Crystal & Theory & Remark & VBM of HfO2 relative to RbDyS2 [eV] \\
\hline
film of t-HfO2(100) on rhombohedral RbDyS2(0001), coincidence cell 2 & ML-r2SCAN+rVV10 with HSE06 band edges & 4f levels left out & -4.44 \\